Within ML-r2SCAN with HSE06 band edges, Ge on Te's site in Sr2TeF2 in I4/mmm (in the growth that favours it most) (remark: further charges may be stable) is found to have a formation energy (EF = Eg/2) of 1.74 eV.
A neutral missing Ni atom in tetragonal Pr2NiGa12 in P4/nbm (Ni-rich chemical potentials) was studied in ML-DFT-r2SCAN, where its formation energy E_f equals 1.68 eV.
monoclinic TiMo2Te6 in C2/m was studied in ML-DFT-HSE06, where its estimated band-gap energy equals 0.00 eV.
the a-BaCaS2/GaN heterojunction was studied in ML-r2SCAN with hybrid band edges (remark: a learned potential made the glass; this method failed a lab check), where its conduction-band offset ΔEc (insulator minus the semiconductor) equals 1.00 eV.
Within ML-DFT-r2SCAN, monoclinic CsSi in C2/c is found to have a high-frequency dielectric constant of 5.53.
Within ML-HSE06 with spin–orbit coupling, In0.625Ga0.375As0.625Sb0.375/In0.5Ga0.5As on In0.375Al0.625As(001) (remark: this method failed a lab check) is found to have a conduction-band offset (second layer minus the first layer) of -0.10 eV.
A neutral O vacancy in Ca2AuSb2O in C2/m (O-rich) was studied in ML-DFT-r2SCAN, where its formation energy E_f equals 5.07 eV.
Within ML-r2SCAN+rVV10, monolayer α-In2Se3 (tetrahedral In down) on Ti3C2Cl2 is found to have an unrelaxed separation energy per unit area of 0.22 J/m^2.
Within ML-HSE06 on a learned potential's paths, v_{O} migration in trigonal Ta7AlZn7SiO28 in P-3m1 (ion charge: -2, path: the easiest) is found to have a migration barrier of 1.06 eV.
Within ML-r2SCAN+rVV10, a TaSe2 contact to ML BiOBr is found to have an unrelaxed separation energy per unit area of 0.23 J/m^2.
C5H11IAs2YS in P-1 was studied in ML-r2SCAN+rVV10, where its valence-band hole effective mass equals 4.0 m_e.
Within ML-r2SCAN+U, the (100) facet of cubic Gd2Mn2O7 in Fd-3m (from the bulk band edges) is found to have an ionization potential (IP) of 5.12 eV.